Neural-network predictions for real and hypothetical materials.

tetragonal Al₃Nb₂Hf₂YN₃ (No. 123); ML-r2SCAN meta-GGA; plasma frequency ωp: 3.8 eV
rhombohedral ScZn₃Li₂F₁₂ (No. 166); ML-r2SCAN meta-GGA; plasma frequency ωp: 1.0 eV
rhombohedral Co₁₇Mo₁₂ (No. 160); ML-r2SCAN meta-GGA; plasma frequency ωp: 2.1 eV
monoclinic CoBaN₂ (No. 15); ML-r2SCAN meta-GGA; plasma frequency ωp: 1.3 eV